Mg<sub>2</sub>V<sub>6</sub>In<sub>2</sub>SbIr<sub>3</sub> (space group P4mm)
functional: ML-DFT (r2SCAN)
reflectance (dip in reflectance): 51.6 %

Si3C2Bi (space group P63/mmc)
functional: ML-DFT (r2SCAN)
reflectance (dip in reflectance): 33.6 %

CaPdAl<sub>11</sub> (space group Cmmm)
functional: ML-DFT (r2SCAN)
reflectance (dip in reflectance): 74.7 %

TaVFeRu (space group P4mm)
functional: ML-DFT (r2SCAN)
reflectance (dip in reflectance): 53.3 %

BaCaAl<sub>4</sub>Ir<sub>6</sub> (space group R3)
functional: ML-DFT (r2SCAN)
reflectance (dip in reflectance): 45.8 %

ScOs<sub>2</sub>Sn<sub>2</sub> (space group Pmmn)
functional: ML-DFT (r2SCAN)
reflectance (dip in reflectance): 39.9 %

Y<sub>2</sub>CrAuC (space group P4/mmm)
functional: ML-DFT (r2SCAN)
reflectance (dip in reflectance): 38.7 %

Y<sub>5</sub>Cu<sub>4</sub>Ag (space group P4/mmm)
functional: ML-DFT (r2SCAN)
reflectance (dip in reflectance): 29.5 %

Si<sub>4</sub>Pd<sub>4</sub>PtRh<sub>7</sub> (space group P4mm)
functional: ML-DFT (r2SCAN)
reflectance (dip in reflectance): 53.0 %

Ti3PdO (space group I4/mcm)
functional: ML-DFT (r2SCAN)
reflectance (dip in reflectance): 47.3 %

V<sub>4</sub>Fe<sub>3</sub>Sn (space group P4/mmm)
functional: ML-DFT (r2SCAN)
reflectance (dip in reflectance): 50.0 %

Zr<sub>6</sub>SnGe<sub>2</sub>Te<sub>3</sub> (space group C2/m)
functional: ML-DFT (r2SCAN)
reflectance (dip in reflectance): 39.0 %